Properties predicted by machine learning for possibly hypothetical materials (not simulated directly).

compound	symmetry	case	theory	remark	result
amorphous Y2O3 deposited on SiGe3	-	-	ML-r2SCAN with hybrid band edges	a learned potential made the glass; this method failed a lab check	electron barrier 2.12 eV
SrCo2P2N	I4/mmm	-	ML-r2SCAN meta-GGA	-	shear modulus 86 GPa
Ba2BiN2	C2/m	-	ML-r2SCAN, quasi-harmonic to first order	-	mean linear thermal expansion at 300 K by r2SCAN 18.7 10⁻⁶/K
CaSn0.75Ge0.25O3/YInO3 on a (001) Ba0.5Sr0.5Hf0.5Sn0.5O3 substrate	-	-	an ML model of a dielectric-dependent hybrid + SOC	this method failed a lab check	electron barrier from the first layer into the second 1.23 eV
glassy Ta0.42Ge0.25W0.17Ti0.16O2.38	-	-	ML-r2SCAN+rVV10	a learned potential made the glass	density 5.75 g/cm³
Li16BeCl18	C222	-	ML-r2SCAN meta-GGA	-	shear modulus 10.8 GPa
amorphous Hf81Ni14Si5 oxide	-	-	ML-r2SCAN+rVV10	a learned potential made the glass	density 8.89 g/cm³
AlSb/In0.875Ga0.125As0.5P0.5 on Al0.8125Ga0.1875Sb(001)	-	-	ML-HSE06 + SOC	this method failed a lab check	electron barrier from the first layer into the second -1.25 eV
rutile-type IrO2 (100)/orthorhombic BiInO3 (010) interface	-	-	ML-r2SCAN+rVV10 with HSE06 band edges	this method failed a lab check	electron barrier 2.01 eV
Pd3Pt12Zn	P4/mmm	Pd and Pt on each other's sites, charge: 0	ML-r2SCAN meta-GGA	-	energy to exchange two nearby atoms -0.07 eV
amorphous Zr72B10Fe18	-	-	ML-r2SCAN meta-GGA	a learned potential made the glass; the modulus is about 15% above a fully relaxed glass's	Young's modulus 75 GPa
Ni3Bi2Sb(11-22)	P63/mmc	-	ML-r2SCAN meta-GGA	-	work function 4.31 eV
Rh	Fm-3m	dilute Cu solute	ML-r2SCAN meta-GGA	-	heat of solution from its element 0.30 eV
SrGe2O5	P-1	O vacancy	ML-r2SCAN with HSE06 band edges	further charges may be stable	transition level above valence band (0/-1) 4.22 eV
amorphous Pb71Zr15Hf14 oxide	-	-	ML-r2SCAN+rVV10	a learned potential made the glass	formation energy -2.13 eV/atom
Na3Mg2MoO6	C2/m	interstitial Na (Na_i) diffusion, ion charge: 1, path: the easiest	ML-r2SCAN on a learned potential's paths	-	migration barrier 0.27 eV